A machine-learned model estimated all of the following values to approximate the stated functional; they are not calculations or measurements. Some random noise has been added.

Using surrogate r2SCAN, we find that the interfacial work of separation for TiN(001) bonded to ZnTiO3(10-14) (ilmenite structure) with a sheet density of 1.2e15 Cl atoms per cm² in between (remark: not checked against measurements) is about 0.1 J/m2.
Checked the surrogate r2SCAN dopant segregation energy for Mg on the Si sublattice at the plane of contact between NbSi2 and SiGe(110) (remark: an idealized interface) and got -2.25 eV.
Note that the surrogate r2SCAN segregation energy for a single Ga atom replacing Si where ZrW2 meets Si(001) (remark: an idealized interface) is -1.3 eV.
Turning to Al at a site normally held by Si at the ZrW2/Si(001) interface (remark: an idealized interface), the surrogate r2SCAN bulk-to-interface segregation energy amounts to -1.53 eV.
With exchange and correlation described by surrogate HSE06, the binding energy for the nearest-neighbour configuration of a substitutional Ta atom and Te occupying one Ge site in Ge (Fd-3m) (remark: all defects neutral) is 1.2 eV.
Using surrogate HSE06, we find that the pair binding energy for a complex of Te occupying one P site and the Bi_P substitutional defect at nearest-neighbour separation in InP (F-43m) (remark: all defects neutral) is about 0.3 eV.
For Ni(111) on scheelite-type SrMoO4(001) with H at a coverage of 0.48 ML where the two meet (remark: this method failed a lab check: a work of adhesion's change between two substrates), the work of adhesion (energy per area to part the interface into relaxed surfaces, leaving the impurity where the energy is lower) expected from surrogate r2SCAN+rVV10 is about 0.33 J/m².
